Machine-learning estimates, not calculations

compound & symmetry & case & method & remark & result \\
\hline
diamond cubic Si & - & Se occupying one Si site with an extra Li atom between lattice sites as its nearest neighbour & ML-predicted HSE06 & shallow levels aren't counted & ε(+2/+1) − E_V 0.18 eV \\
bixbyite In2O3 & Ia-3 & cobalt atom at an interstitial site beside sulfur on the oxygen site & ML-HSE06 & shallow levels aren't counted & E(+2/+1) − E_VBM 1.97 eV \\